ML-r2SCAN meta-GGA gives SiO2 with a LuZr metal gate (remark: a learned potential made the glass) an ideal work of separation with unrelaxed surfaces of 3.19 J/m2.
ML-r2SCAN meta-GGA predicts that Al2O3 with an In3Hf metal gate (remark: a learned potential made the glass) has an ideal work of separation with unrelaxed surfaces of 0.63 J/m2.